| Formula | Space group | Case | Functional | Remark | Result |
|---|---|---|---|---|---|
| Pt2BaP3 | No. 14 | sulfur substitutional on phosphorus | ML-r²SCAN with HSE06 band edges | further charges may be stable | transition level above valence band (+1/0) 0.44 eV |
| SnHf3B | No. 221 | neutral hafnium monovacancy, Hf-rich growth conditions | ML-r2SCAN meta-GGA | - | formation energy 1.65 eV |
| melt-quenched amorphous SiBNSe (atomic ratio Si:B:N:Se = 34:16:12:38, 2.413 g/cm3) | - | - | ML-r²SCAN+rVV10 | a learned potential made the glass | formation energy -0.22 eV/atom |
| NiSO4 | No. 63 | - | ML-r²SCAN+U+rVV10 | - | formation energy -1.51 eV/atom |
| EuSc2Ir3Pd3O12 | Imma | - | ML-r2SCAN meta-GGA | - | plasma frequency 1.17 eV |
| CuAl2O4H | No. 31 | - | ML-r2SCAN meta-GGA | - | static dielectric constant 10.4 |
| NbLaSr2O6 | No. 12 | temperature: 300 | ML-r2SCAN meta-GGA | - | mean lattice thermal conductivity with one isotope of each element at 300 K by the Boltzmann equation in r2SCAN 1.86 W/(m K) |
| interface of BaHfxTi1−xO3 (x = 0.75) with KNbO3 on La0.5Bi0.5Al0.5Sc0.5O3(001) | - | - | an ML model of a dielectric-dependent hybrid+SOC | this method failed a lab check | hole barrier from the first layer into the second -0.09 eV |
| (001) MnK2P2O7 surface | No. 2 | from the bulk band edges | ML-r²SCAN+U | - | ionization potential 4.20 eV |
| Ag4Ta5Mg3 | No. 123 | - | ML-DFT (PBEsol) | - | bulk modulus 110 GPa |
| a-NiW (atomic ratio Ni:W = 89:11) | - | - | ML-r2SCAN meta-GGA | a learned potential made the glass; the modulus is about 15% above a fully relaxed glass's | Young's modulus 140 GPa |
| (131) Pd3SrCa surface | No. 63 | - | ML-r2SCAN meta-GGA | - | surface energy 0.86 J/m2 |
| NpLiCsS3 | No. 63 | tantalum substitutional on neptunium | ML-HSE06 hybrid DFT | further charges may be stable | transition level above valence band (+1/0) 1.70 eV |
| TaSc3Sr3Si2O14 | No. 150 | - | ML-r2SCAN meta-GGA | - | static dielectric constant 16.1 |
| TaOCl3 | C222 | - | ML-HSE06 hybrid DFT | - | estimated band gap 4.12 eV |
| BeSiAsP | No. 9 | carbon substitutional on arsenic, Δμ at the growth limit of lowest defect ΔHf | ML-r²SCAN with HSE06 band edges | further charges may be stable | formation energy with Fermi level in mid gap 1.68 eV |